{"compound": "SrB2Te4", "space_group": "P4/nbm", "system": "Mn on B's site", "method": "ML-DFT-HSE06", "remark": "further charges may be stable", "(0/−1) CTL above the VBM [eV]": 0.3}
{"compound": "BaNiO3", "space_group": "P63/mmc", "system": "interstitial H", "method": "ML-r2SCAN with HSE06 band edges", "remark": "further charges may be stable", "(0/−1) CTL above the VBM [eV]": 2.8}
{"compound": "ordered AlSb0.125As0.875", "space_group": "#216", "system": "arsenic self-interstitial (As_{i})", "method": "ML-r2SCAN with HSE06 band edges", "remark": "further charges may be stable", "(0/−1) CTL above the VBM [eV]": 1.0}
{"compound": "LuWN3", "space_group": "#15", "system": "nitrogen vacancy (V_{N})", "method": "ML-DD-RSH-CAM", "remark": "further charges may be stable", "(0/−1) CTL above the VBM [eV]": 3.3}
{"compound": "PbO", "space_group": "P4/nmm", "system": "C on O's site", "method": "ML-DFT-HSE06", "remark": "further charges may be stable", "(0/−1) CTL above the VBM [eV]": 1.3}
{"compound": "Cu2BeSnSe4", "space_group": "#82", "system": "tin-site aluminum (Al_{Sn})", "method": "ML-r2SCAN with HSE06 band edges", "remark": "further charges may be stable", "(0/−1) CTL above the VBM [eV]": 0.0}
{"compound": "ordered AlSb0.5As0.5", "space_group": "#122", "system": "aluminum-site magnesium (Mg_{Al})", "method": "ML-DFT-HSE06", "remark": "further charges may be stable", "(0/−1) CTL above the VBM [eV]": 0.1}
{"compound": "Pb2GaTaO6", "space_group": "#146", "system": "oxygen-site nitrogen (N_{O})", "method": "ML-DFT-HSE06", "remark": "further charges may be stable", "(0/−1) CTL above the VBM [eV]": 0.9}
{"compound": "SrP", "space_group": "#189", "system": "phosphorus-site tellurium (Te_{P})", "method": "ML-DFT-HSE06", "remark": "further charges may be stable", "(0/−1) CTL above the VBM [eV]": 0.6}
{"compound": "LiAl2TaO6", "space_group": "R3", "system": "N on O's site", "method": "ML-DFT-HSE06", "remark": "further charges may be stable", "(0/−1) CTL above the VBM [eV]": 2.2}
{"compound": "CdZn2O3", "space_group": "#44", "system": "zinc vacancy (V_{Zn})", "method": "ML-DFT-HSE06", "remark": "further charges may be stable", "(0/−1) CTL above the VBM [eV]": 0.8}
{"compound": "CaAl2S4", "space_group": "P4/nbm", "system": "Pu on Al's site", "method": "ML-DFT-HSE06", "remark": "further charges may be stable", "(0/−1) CTL above the VBM [eV]": 2.6}
{"compound": "K2Na2HgP2", "space_group": "#166", "system": "phosphorus-site silicon (Si_{P})", "method": "ML-r2SCAN+rVV10 with HSE06 band edges", "remark": "further charges may be stable", "(0/−1) CTL above the VBM [eV]": 1.3}
{"compound": "Be3Ge3P4N2", "space_group": "#122", "system": "nitrogen self-interstitial (N_{i})", "method": "ML-r2SCAN with HSE06 band edges", "remark": "further charges may be stable", "(0/−1) CTL above the VBM [eV]": 1.1}
{"compound": "ordered Mg0.5Zn0.5Se", "space_group": "#8", "system": "magnesium-site lithium (Li_{Mg})", "method": "ML-r2SCAN+rVV10 with HSE06 band edges", "remark": "further charges may be stable", "(0/−1) CTL above the VBM [eV]": 0.6}
{"compound": "WMoTe2Se2", "space_group": "P-6m2", "system": "Se vacancy", "method": "ML-DFT-HSE06", "remark": "further charges may be stable", "(0/−1) CTL above the VBM [eV]": 0.9}
{"compound": "Rb2AgNbS4", "space_group": "#70", "system": "sulfur-site nitrogen (N_{S})", "method": "ML-r2SCAN+rVV10 with HSE06 band edges", "remark": "further charges may be stable", "(0/−1) CTL above the VBM [eV]": 1.1}
{"compound": "AgPS", "space_group": "#62", "system": "sulfur-site fluorine (F_{S})", "method": "ML-r2SCAN with HSE06 band edges", "remark": "further charges may be stable", "(0/−1) CTL above the VBM [eV]": 0.5}
{"compound": "Sr3InRhO6", "space_group": "R-3c", "system": "Mg on In's site", "method": "ML-DFT-HSE06", "remark": "further charges may be stable", "(0/−1) CTL above the VBM [eV]": 0.7}
{"compound": "Mg2ZnSb2", "space_group": "#72", "system": "zinc on the antimony site (Zn_{Sb})", "method": "ML-DFT-HSE06", "remark": "further charges may be stable", "(0/−1) CTL above the VBM [eV]": 0.3}
{"compound": "AlIn3Ga2As6", "space_group": "#215", "system": "arsenic on the indium site (As_{In})", "method": "ML-r2SCAN with HSE06 band edges", "remark": "further charges may be stable", "(0/−1) CTL above the VBM [eV]": 1.4}
{"compound": "Mn4SiTe2", "space_group": "#2", "system": "silicon-site iron (Fe_{Si})", "method": "ML-DD-RSH-CAM", "remark": "further charges may be stable", "(0/−1) CTL above the VBM [eV]": 0.6}
{"compound": "SrB2O4", "space_group": "#60", "system": "oxygen vacancy (V_{O})", "method": "ML-r2SCAN with HSE06 band edges", "remark": "further charges may be stable", "(0/−1) CTL above the VBM [eV]": 6.5}
{"compound": "Ti2Se9", "space_group": "#2", "system": "selenium-site carbon (C_{Se})", "method": "ML-DFT-HSE06", "remark": "further charges may be stable", "(0/−1) CTL above the VBM [eV]": 1.1}
{"compound": "BaLi15Ag4As7", "space_group": "Pnma", "system": "Ge on As's site", "method": "ML-DFT-HSE06", "remark": "further charges may be stable", "(0/−1) CTL above the VBM [eV]": 0.1}
{"compound": "BaCu2GeSe4", "space_group": "P3121", "system": "K on Ba's site", "method": "ML-r2SCAN+rVV10 with HSE06 band edges", "remark": "further charges may be stable", "(0/−1) CTL above the VBM [eV]": 0.1}
{"compound": "BaSrCs2S2F2", "space_group": "#99", "system": "sulfur vacancy (V_{S})", "method": "ML-r2SCAN with HSE06 band edges", "remark": "further charges may be stable", "(0/−1) CTL above the VBM [eV]": 4.0}
{"compound": "BaGeSi3O9", "space_group": "#188", "system": "oxygen-site chlorine (Cl_{O})", "method": "ML-DFT-HSE06", "remark": "further charges may be stable", "(0/−1) CTL above the VBM [eV]": 4.7}
{"compound": "FrBrF4", "space_group": "Immm", "system": "Fr vacancy", "method": "ML-DFT-HSE06", "remark": "further charges may be stable", "(0/−1) CTL above the VBM [eV]": 0.9}
{"compound": "YTaO4", "space_group": "#13", "system": "tantalum-site manganese (Mn_{Ta})", "method": "ML-r2SCAN with HSE06 band edges", "remark": "further charges may be stable", "(0/−1) CTL above the VBM [eV]": 1.9}
{"compound": "La2HgO4", "space_group": "P-3m1", "system": "Zr on La's site", "method": "ML-DFT-HSE06", "remark": "further charges may be stable", "(0/−1) CTL above the VBM [eV]": 3.3}
{"compound": "InSiTe", "space_group": "R-3m", "system": "N on Te's site", "method": "ML-DFT-HSE06", "remark": "further charges may be stable", "(0/−1) CTL above the VBM [eV]": 0.0}